Learned estimates of DFT results for known or invented materials:

Hf2MgCu9 (P4/mmm, tetragonal) | ML-r²SCAN | ε″ (interband, 5 eV) 8.3
SrNiIr (P-6m2, hexagonal) | ML-r²SCAN | ε″ (interband, 5 eV) 5.0
La2PtNi3Al4 (P-4m2) | ML-r²SCAN | ε″ (interband, 5 eV) 7.0
W5Rh6Mg (Immm, orthorhombic) | ML-r²SCAN | ε″ (interband, 5 eV) 12
BIrPd4RhO (P-3m1, trigonal) | ML-r²SCAN+rVV10 | ε″ (interband, 5 eV) 5.6
Au13Pt3 (Cmcm, orthorhombic) | ML-r²SCAN | ε″ (interband, 5 eV) 5.2
Zn30Ir5Pd2Ru3 (R-3m, rhombohedral) | ML-r²SCAN | ε″ (interband, 5 eV) 9
Pd2CuSn4 (R-3m, rhombohedral) | ML-r²SCAN | ε″ (interband, 5 eV) 5.6
LaSnGa2 (Cmcm, orthorhombic) | ML-r²SCAN | ε″ (interband, 5 eV) 7.5
Be2Al6Zn39Au2 (P-4) | ML-r²SCAN | ε″ (interband, 5 eV) 2.2
ZnNb4S8 (P63/mmc) | ML-r²SCAN | ε″ (interband, 5 eV) 12
SrYSn6 (P4/mmm) | ML-r²SCAN | ε″ (interband, 5 eV) 5.5
TiRuC (P-62m) | ML-r²SCAN | ε″ (interband, 5 eV) 11
As2CrTe (I41/amd, tetragonal) | ML-r²SCAN+rVV10 | ε″ (interband, 5 eV) 9
Al3Ni2PtRh3 (P4/nmm, tetragonal) | ML-r²SCAN | ε″ (interband, 5 eV) 6.7
ZnRhTe (C2/m, monoclinic) | ML-r²SCAN+rVV10 | ε″ (interband, 5 eV) 9
Y3Ge2RhAu8 (I4mm, tetragonal) | ML-r²SCAN | ε″ (interband, 5 eV) 7.1
Y2Ti2Mg (C2/c, monoclinic) | ML-r²SCAN | ε″ (interband, 5 eV) 4.6
Ru2SbSi (Pbca) | ML-r²SCAN | ε″ (interband, 5 eV) 12
MnCo6Ge (P4/mmm, tetragonal) | ML-r²SCAN | ε″ (interband, 5 eV) 6.9
Pt2MgIr2Au (Ibam, orthorhombic) | ML-r²SCAN | ε″ (interband, 5 eV) 6.0
Hf2NiRh3Th2 (P3m1, trigonal) | ML-r²SCAN | ε″ (interband, 5 eV) 12
AgRhSnS3 (Cmcm) | ML-r²SCAN | ε″ (interband, 5 eV) 9
Sr6Sc4Zn5Si2N3 (Pmm2, orthorhombic) | ML-r²SCAN | ε″ (interband, 5 eV) 5.2
YScPdMn (F-43m) | ML-r²SCAN | ε″ (interband, 5 eV) 9
ScRu2Si (Pnma, orthorhombic) | ML-r²SCAN | ε″ (interband, 5 eV) 10
La3Ag2AuSn3 (P-62m) | ML-r²SCAN | ε″ (interband, 5 eV) 7.3
Sr2Ti9NiAg4N5 (R3m, rhombohedral) | ML-r²SCAN | ε″ (interband, 5 eV) 6.9
KAmSe2 (C222, orthorhombic) | ML-r²SCAN+rVV10 | ε″ (interband, 5 eV) 5.5
Zr7MnGe14Sb2 (P-1, triclinic) | ML-r²SCAN | ε″ (interband, 5 eV) 13
ZrV5Pt2 (P-4m2, tetragonal) | ML-r²SCAN | ε″ (interband, 5 eV) 10
Ge2Pd8Ga (Immm, orthorhombic) | ML-r²SCAN | ε″ (interband, 5 eV) 5.8